These calculated values have been blurred a little, so none is exact.

With exchange and correlation described by approximate r²SCAN+rVV10 with HSE06 band edges, the hole barrier from the lower sheet into the upper for the PdS2/SnSe2 vdW heterojunction (remark: this method failed a lab check: barrier for holes) is -0.11 eV.
The approximate r²SCAN+rVV10 with HSE06 band edges hole barrier from the lower sheet into the upper for Bi2Se3 on GeI2 (remark: this method failed a lab check: barrier for holes) is 0.25 eV.
For reference, the approximate r²SCAN+rVV10 with HSE06 band edges hole barrier from the lower sheet into the upper for the MoTe2/antimonene vdW heterojunction (remark: this method failed a lab check: barrier for holes) is about 0.32 eV.
Note on the Mo0.25W0.75Te2/HfS2 vdW heterojunction (remark: unreliable, as it has next to no gap; this method failed a lab check: barrier for holes): hole barrier from the lower sheet into the upper with approximate r²SCAN+rVV10 with HSE06 band edges is -2.07 eV.
For the arsenene/WSTe vdW heterojunction (remark: this method failed a lab check: barrier for holes), approximate r²SCAN+rVV10 with HSE06 band edges gives the hole barrier from the lower sheet into the upper as about 0.77 eV.
The approximate r²SCAN+rVV10 with HSE06 band edges number for the hole barrier from the lower sheet into the upper of the HfSe3/PbI2 vdW heterojunction (remark: this method failed a lab check: barrier for holes) is about -1.3 eV.
Note on the BiTeCl/MoS2 vdW heterojunction (remark: this method failed a lab check: barrier for holes): hole barrier from the lower sheet into the upper with approximate r²SCAN+rVV10 with HSE06 band edges is 0.36 eV.
The approximate r²SCAN+rVV10 with HSE06 band edges functional places the hole barrier from the lower sheet into the upper for the Mo0.25W0.75Te2/PtTeSe vdW heterojunction (remark: this method failed a lab check: barrier for holes) at about -0.6 eV.
The table lists the approximate r²SCAN+rVV10 with HSE06 band edges hole barrier from the lower sheet into the upper for the BiOCl/MoTe2 vdW heterojunction (remark: this method failed a lab check: barrier for holes) as about 3.1 eV.
For the Sb2Te3/PtO2 vdW heterojunction (remark: this method failed a lab check: barrier for holes), we find the approximate r²SCAN+rVV10 with HSE06 band edges hole barrier from the lower sheet into the upper to be -2.27 eV.
Next is the GaTe/BiOBr vdW heterojunction (remark: this method failed a lab check: barrier for holes), where approximate r²SCAN+rVV10 with HSE06 band edges puts the hole barrier from the lower sheet into the upper at -3.02 eV.
Property: hole barrier from the lower sheet into the upper; system: the WSeTe/Mo0.75W0.25Te2 vdW heterojunction (remark: this method failed a lab check: barrier for holes); approximate r²SCAN+rVV10 with HSE06 band edges value: -0.1 eV.
